Approximate values from a learned model for known or invented materials.

[ML-HSE06 + spin-orbit coupling] junction between In0.125Al0.875As0.625P0.375 and In0.5Ga0.5As0.1875P0.8125, pseudomorphic on GaAs(001) (remark: this method failed a lab check): valence band step from In0.5Ga0.5As0.1875P0.8125 to In0.125Al0.875As0.625P0.375 = -0.28 eV
[ML-HSE06 + spin-orbit coupling] AlAs/In0.375Al0.625As0.6875P0.3125 on InP(001) (remark: this method failed a lab check): valence band step from In0.375Al0.625As0.6875P0.3125 to AlAs = -0.03 eV
[ML-HSE06 + spin-orbit coupling] Si0.96875Sn0.03125/Si0.1875Ge0.8125 on Si(001) (remark: this method failed a lab check): valence band step from Si0.1875Ge0.8125 to Si0.96875Sn0.03125 = -0.72 eV
[ML-HSE06 + spin-orbit coupling] junction between Al0.25In0.75As and Al0.4375In0.5625As, pseudomorphic on InP(110) (remark: this method failed a lab check): valence band step from In0.5625Al0.4375As to In0.75Al0.25As = 0.18 eV
[ML-HSE06 + spin-orbit coupling] junction between GaP and In0.0625Al0.5625Ga0.375As0.875P0.125, pseudomorphic on GaAs0.1875P0.8125(001) (remark: this method failed a lab check): valence band step from In0.0625Al0.5625Ga0.375As0.875P0.125 to GaP = -0.29 eV
[ML-HSE06 + spin-orbit coupling] junction between Ga0.75In0.25P and In0.875Ga0.125As0.3125P0.6875, pseudomorphic on GaAs(001) (remark: this method failed a lab check): valence band step from In0.875Ga0.125As0.3125P0.6875 to In0.25Ga0.75P = -0.28 eV
[ML-HSE06 + spin-orbit coupling] junction between AlAs and In0.625Al0.125Ga0.25P, pseudomorphic on GaP0.875Sb0.125(001) (remark: this method failed a lab check): valence band step from In0.625Al0.125Ga0.25P to AlAs = -0.03 eV
[ML-HSE06 + spin-orbit coupling] In0.1875Ga0.8125P/GaAs0.5625P0.4375 on InSb(001) (remark: this method failed a lab check): valence band step from GaAs0.5625P0.4375 to In0.1875Ga0.8125P = -0.13 eV
[ML-HSE06 + spin-orbit coupling] In0.25Ga0.75As0.6875Sb0.3125/Ge on InP(001) (remark: this method failed a lab check): valence band step from Ge to In0.25Ga0.75As0.6875Sb0.3125 = -0.33 eV
[ML-HSE06 + spin-orbit coupling] junction between AlP0.1875As0.8125 and In0.125Al0.6875Ga0.1875As0.3125P0.6875, pseudomorphic on GaAs(001) (remark: this method failed a lab check): valence band step from In0.125Al0.6875Ga0.1875As0.3125P0.6875 to AlAs0.8125P0.1875 = 0.00 eV
[ML-HSE06 + spin-orbit coupling] In0.5625Ga0.4375As/In0.5Al0.375Ga0.125As on AlAs0.6875Sb0.3125(001) (remark: this method failed a lab check): valence band step from In0.5Al0.375Ga0.125As to In0.5625Ga0.4375As = 0.23 eV
[ML-HSE06 + spin-orbit coupling] junction between In0.9375Al0.0625As0.75P0.25 and In0.125Al0.6875Ga0.1875As, pseudomorphic on Al0.0625Ga0.9375As0.625Sb0.375(001) (remark: this method failed a lab check): valence band step from In0.125Al0.6875Ga0.1875As to In0.9375Al0.0625As0.75P0.25 = 0.30 eV
[ML-HSE06 + spin-orbit coupling] In0.1875Ga0.8125As0.125Sb0.875/In0.875Ga0.125As0.8125Sb0.1875 on GaSb(001) (remark: this method failed a lab check): valence band step from In0.875Ga0.125As0.8125Sb0.1875 to In0.1875Ga0.8125As0.125Sb0.875 = 0.38 eV
[ML-HSE06 + spin-orbit coupling] junction between Ga0.75Al0.25As and InP, pseudomorphic on InP(110) (remark: this method failed a lab check): valence band step from InP to Al0.25Ga0.75As = 0.45 eV
[ML-HSE06 + spin-orbit coupling] junction between CdTe and Al0.5In0.5Sb, pseudomorphic on In0.625Al0.375Sb(001) (remark: this method failed a lab check): valence band step from In0.5Al0.5Sb to CdTe = -0.50 eV
[ML-HSE06 + spin-orbit coupling] junction between Zn0.875Cd0.125O and Zn0.75Mg0.25O, pseudomorphic on GaN(0001) (remark: this method failed a lab check): valence band step from Mg0.25Zn0.75O to Cd0.125Zn0.875O = 0.26 eV
[ML-HSE06 + spin-orbit coupling] junction between GaAs and Ga0.8125Al0.1875P, pseudomorphic on GaAs(001) (remark: this method failed a lab check): valence band step from Al0.1875Ga0.8125P to GaAs = 0.40 eV
[ML-HSE06 + spin-orbit coupling] GaAs0.375Sb0.625/Al0.25Ga0.75Sb on GaSb(001) (remark: this method failed a lab check): valence band step from Al0.25Ga0.75Sb to GaAs0.375Sb0.625 = 0.06 eV
[ML-HSE06 + spin-orbit coupling] junction between Ga0.6875In0.3125As and GaAs, pseudomorphic on GaP(001) (remark: this method failed a lab check): valence band step from GaAs to In0.3125Ga0.6875As = 0.15 eV
[ML-HSE06 + spin-orbit coupling] junction between Ge0.96875Si0.03125 and Al0.6875Ga0.3125As0.75Sb0.25, pseudomorphic on GaAs(001) (remark: this method failed a lab check): valence band step from Al0.6875Ga0.3125As0.75Sb0.25 to Si0.03125Ge0.96875 = 0.56 eV
[ML-HSE06 + spin-orbit coupling] junction between Al0.375Ga0.625As0.6875P0.3125 and In0.375Al0.25Ga0.375As0.125P0.875, pseudomorphic on GaAs(110) (remark: this method failed a lab check): valence band step from In0.375Al0.25Ga0.375As0.125P0.875 to Al0.375Ga0.625As0.6875P0.3125 = 0.22 eV
[ML-HSE06 + spin-orbit coupling] GaAs0.0625P0.8125Sb0.125/Al0.6875Ga0.3125As0.125P0.875 on Al0.625Ga0.375P(001) (remark: this method failed a lab check): valence band step from Al0.6875Ga0.3125As0.125P0.875 to GaAs0.0625P0.8125Sb0.125 = 0.80 eV
[ML-HSE06 + spin-orbit coupling] In0.9375Ga0.0625As/Al0.5Ga0.5As0.6875P0.3125 on InP(110) (remark: this method failed a lab check): valence band step from Al0.5Ga0.5As0.6875P0.3125 to In0.9375Ga0.0625As = 0.36 eV
[ML-HSE06 + spin-orbit coupling] junction between GaP0.8125As0.1875 and GaP0.4375As0.5625, pseudomorphic on Si0.78125Ge0.21875(001) (remark: this method failed a lab check): valence band step from GaAs0.5625P0.4375 to GaAs0.1875P0.8125 = -0.22 eV